Estimates, from a fitted model

ML-estimated compression modulus [gigapascals]:
Co(BrO3)2, 23.9
PbZn5O6, 107
Cs0.498K0.332Fe1.72Se2, 22.8
Ba19Se4S15, 45.4
S(OsSb3)4, 107
Zn0.576Ca1.344Zr1.04O4, 141
SbS, 26.8
MnZn4, 82
MgWS4, 39.5
Zn0.74Fe0.18Mg0.072Sr0.008Al1.99O4, 212
ZnMgSrI6, 16.7
RbGe2Cl5, 13.0
SrGd2Al2S1.4O5.6, 134
BiAsTeO2, 72
Mg3ErSb3, 44.0
Ag0.97Lu0.03, 103
Zr2Dy2O7, 169
Cc GeSbPt, 141
Zr0.4Ta1.6C0.985, 243
Pm-3m Pb3MnTa2O9, 121
ruthenium dinitride (RuN2), 339
ErVS4, 60
RbEuFe4P4, 62
Ca0.98Sr0.02CO3, 70